ML-r²SCAN+rVV10 gives a potassium(110) coating on lithium phosphate (110) (lithiophosphate structure) (remark: this method failed a lab check) a work of separation (WoS) of 0.20 J/m^2.